Q: What does ML-r2SCAN meta-GGA give for monoclinic Er2Cr2C3 (C2/m, #12)?
A: The elastic constant (C13) is 101 GPa.

Q: What does ML-r2SCAN+rVV10 give for Sr2CaAl2Sb6P4 (I4/mmm)?
A: The elastic constant (C13) is 21 GPa.

Task: estimate the ML-r2SCAN meta-GGA result for orthorhombic SrW3 (Immm, #71).
Answer: elastic constant (C13) 48 GPa

Task: estimate the ML-r2SCAN meta-GGA result for monoclinic Cr2Fe2Ge2C (C2/m, #12).
Answer: elastic constant (C13) 60 GPa

Task: estimate the ML-r2SCAN meta-GGA result for AlZn6AgPd10Au10 (Cmm2).
Answer: elastic constant (C13) 138 GPa

Q: What does ML-r2SCAN+rVV10 give for orthorhombic MgGe2Se5 (Cmcm, #63)?
A: The elastic constant (C13) is 13 GPa.

Task: estimate the ML-r2SCAN meta-GGA result for tetragonal Ga4Pt5Zn (P4/mmm, #123).
Answer: elastic constant (C13) 163 GPa

Task: estimate the ML-r2SCAN+rVV10 result for triclinic C14H10N2O4IrS4 (P-1, #2).
Answer: elastic constant (C13) 12 GPa

Task: estimate the ML-r2SCAN+rVV10 result for trigonal CuMnP2O6 (P-3m1, #164).
Answer: elastic constant (C13) 42 GPa

Q: What does ML-r2SCAN meta-GGA give for In4N3 (I4/mmm)?
A: The elastic constant (C13) is 71 GPa.

Q: What does ML-r2SCAN meta-GGA give for orthorhombic SrYPd2In4 (Amm2, #38)?
A: The elastic constant (C13) is 46 GPa.

Task: estimate the ML-r2SCAN meta-GGA result for tetragonal Au4ZrZn5 (P4/mmm, #123).
Answer: elastic constant (C13) 126 GPa

Q: What does ML-r2SCAN meta-GGA give for monoclinic Mo3CuAu2 (P2/m, #10)?
A: The elastic constant (C13) is 146 GPa.

Q: What does ML-r2SCAN meta-GGA give for hexagonal Sc15Nb9Zn10Sn6 (P63mc, #186)?
A: The elastic constant (C13) is 56 GPa.

Q: What does ML-r2SCAN meta-GGA give for Ni2CrSe4 (Imma)?
A: The elastic constant (C13) is 55 GPa.

Task: estimate the ML-r2SCAN meta-GGA result for Mn2FeCo3W2 (P4/mmm).
Answer: elastic constant (C13) 168 GPa

Task: estimate the ML-r2SCAN+rVV10 result for Bi4Sb2Ir2RhO3 (I4/m).
Answer: elastic constant (C13) 75 GPa

Q: What does ML-r2SCAN+U give for monoclinic Ca2CoTeO6 (P21/c, #14)?
A: The elastic constant (C13) is 100 GPa.

Q: What does ML-r2SCAN meta-GGA give for SrCu4Al8 (I4/mmm)?
A: The elastic constant (C13) is 48 GPa.

Q: What does ML-r2SCAN meta-GGA give for hexagonal Sc3In2Co15Cu2 (P6/mmm, #191)?
A: The elastic constant (C13) is 90 GPa.

Task: estimate the ML-r2SCAN meta-GGA result for Y5Pd2Bi (I4/mcm).
Answer: elastic constant (C13) 53 GPa

Q: What does ML-r2SCAN meta-GGA give for ScTiCuPt4Rh (Cm)?
A: The elastic constant (C13) is 154 GPa.

Task: estimate the ML-r2SCAN+rVV10 result for monoclinic Ba24Ca10Nd16Mn15Pt5 (Pc, #7).
Answer: elastic constant (C13) 12 GPa

Q: What does ML-r2SCAN meta-GGA give for orthorhombic La2AuGa (Amm2, #38)?
A: The elastic constant (C13) is 45 GPa.

Task: estimate the ML-r2SCAN+rVV10 result for C11H9F2NO3 (P21).
Answer: elastic constant (C13) 10 GPa

Task: estimate the ML-r2SCAN+U result for triclinic CaNb4V4O16 (P-1, #2).
Answer: elastic constant (C13) 127 GPa

Task: estimate the ML-r2SCAN+rVV10 result for trigonal Bi4TeS3Cl4 (P3m1, #156).
Answer: elastic constant (C13) 11 GPa

Q: What does ML-r2SCAN meta-GGA give for Ca3Cu2O4F2 (I4/mmm)?
A: The elastic constant (C13) is 49 GPa.

Task: estimate the ML-r2SCAN+rVV10 and r2SCAN result for Rb2Na2SeS (P4mm).
Answer: elastic constant (C13) 14 GPa

Task: estimate the ML-r2SCAN+rVV10 result for Na2CuAsS4 (I-4).
Answer: elastic constant (C13) 30 GPa

Task: estimate the ML-r2SCAN meta-GGA result for monoclinic Sr16Be2Hg15Pb4S37 (C2/m, #12).
Answer: elastic constant (C13) 30 GPa

Q: What does ML-r2SCAN meta-GGA give for rhombohedral Fe9Al (R-3m, #166)?
A: The elastic constant (C13) is 94 GPa.